Estimates from a network trained on simulations for possibly hypothetical materials.

## intermetallic TbRhGa (space group Pnma, #62)
ML-r2SCAN meta-GGA results
compression modulus: 117 GPa

## calcium oxide Ca4O7 (space group P-1, #2), neutral point defect V_O, μ_O at the O-rich limit
ML-r2SCAN meta-GGA results
ΔEf: 0.68 eV

## nickel vanadium oxide Ni3VO6 (space group Cmc21, #36), T/K = 300
ML-r2SCAN meta-GGA results
lattice thermal conductivity κ_pure of isotopically pure material: 3.03 W/m-K

## ScAlTeO6 (space group P42nm, #102)
ML-HSE06 hybrid DFT results
high-frequency relative permittivity: 3.71

## copper indium aluminum telluride Cu2InAlTe4 (space group P212121, #19)
ML-r2SCAN and r2SCAN+rVV10 results
high-frequency relative permittivity: 10.2

## NaHF2(11-20)/CaO(100) stack, fit 2
ML-r2SCAN+rVV10 results
remark: this method failed a lab check
work of separation per unit area: 0.53 J/m^2

## Be2AsP (space group R-3, #148), T/K = 300
ML-r2SCAN meta-GGA results
lattice thermal conductivity κ_pure of isotopically pure material: 26.4 W/m-K

## intermetallic CuAuHg (space group F-43m, #216)
ML-r2SCAN+rVV10 results
shear modulus: 13.5 GPa

## germanium-antimony-tellurium-selenium glass (12 at.% Ge, 8 at.% Sb, 62 at.% Te and 18 at.% Se)
ML-r2SCAN+rVV10 results
remark: a learned potential made the glass
elastic modulus (E): 18.7 GPa

## AuIn2/Ge(111) Schottky contact
ML-r2SCAN with HSE06 band edges results
remark: this method failed a lab check
ΦBn: 0.70 eV

## YbY2Sc3PSe6 (space group P-62m, #189)
ML-r2SCAN+rVV10 results
estimated band gap: 0.00 eV

## Ca(001) deposited on ZnWO4(010)
ML-r2SCAN+rVV10 with HSE06 band edges results
ΦBn: 0.31 eV

## Mn(OH)2 (manganese(II) hydroxide) (space group P212121, #19), (1 1 1) surface plane
ML-r2SCAN+rVV10 results
surface formation energy: 0.68 J/m^2

## Cu2In3Sn (space group Fmm2)
ML-r2SCAN meta-GGA results
estimated band gap: 0.00 eV

## Cu2MgSiS4 (space group I-42m, #121), point defect Cl_S
ML-r2SCAN+rVV10 with HSE06 band edges results
remark: further charges may be stable
(-/0) charge transition level above the VBM: 2.11 eV

## calcium yttrium thorium telluride CaY2ThTe6 (space group P-31m, #162)
ML-r2SCAN+rVV10 results
shear modulus: 15.4 GPa

## ZrSiSeS3 (space group Pmn21), at 300 K
ML-r2SCAN+rVV10 results
lattice thermal conductivity κ_pure of isotopically pure material: 5.4 W/m-K

## P63/mmc Cr2AlC(10-10) on P63/mmc InGaO3(10-12)
ML-r2SCAN+rVV10 with HSE06 band edges results
remark: this method failed a lab check
ΦBn: -0.25 eV

## NaScO2(0001)/AgGaTe2(101) heterojunction
ML-r2SCAN+rVV10 with HSE06 band edges results
valence band discontinuity ΔEv (positive if higher in NaScO2): -0.12 eV

## nickel aluminum oxide NiAlO2 (space group C222, #21)
ML-r2SCAN+U results
remark: without LO-TO splitting
highest optical phonon frequency at Γ: 835 cm^-1

## gallium titanium oxide Ga4TiO8 (space group F-43m, #216), (1 0 0) surface plane, from the bulk band edges
ML-HSE06 hybrid DFT results
ionization potential: 8.21 eV

## NiAl(110) deposited on SrMoO4(112)
ML-r2SCAN+rVV10 with HSE06 band edges results
ΦBn: 0.85 eV

## yttrium aluminum oxide YAlO2 (space group R-3m, #166)
ML-r2SCAN meta-GGA results
remark: without LO-TO splitting
highest optical phonon frequency at Γ: 682 cm^-1

## niobium chromium titanium boride Nb2CrTi5B2 (space group R-3m, #166)
ML-r2SCAN meta-GGA results
estimated band gap: 0.00 eV

## NiAl(110)/CaS(100) stack
ML-r2SCAN+rVV10 results
remark: this method failed a lab check
work of separation per unit area: 0.72 J/m^2

## F-43m ScAuSn(110) on F-43m CdTe(110)
ML-r2SCAN+rVV10 with HSE06 band edges results
valence band discontinuity ΔEv (positive if higher in ScAuSn): 1.53 eV

## ZrSiSe–1L GeSe interface
ML-r2SCAN+rVV10 with HSE06 band edges results
remark: this method failed a lab check
ΦBn: 1.54 eV

## ZrZn4Ga13Co15Pd (space group Pm, #6)
ML-r2SCAN meta-GGA results
formation enthalpy: -0.17 eV/atom

## rhombohedral Al2O3(0001)/LuNiSb(110) heterojunction
ML-r2SCAN+rVV10 with HSE06 band edges results
valence band discontinuity ΔEv (positive if higher in Al2O3): -4.95 eV

## CoLa on amorphous HfSiO4
ML-r2SCAN meta-GGA results
remark: a learned potential made the glass; this method failed a lab check
WF_eff: 3.65 eV

## LaZn/ZnSe(110) Schottky contact
ML-r2SCAN with HSE06 band edges results
remark: this method failed a lab check
ΦBn: 0.36 eV

## amorphous SiO2/HfO2 stack with an oxide layer whose cations are 50% boron and 50% tin
ML-r2SCAN meta-GGA results
remark: a learned potential made the glass; this method failed a lab check; the HfO2 is largely crystalline
change in threshold voltage: -0.084 V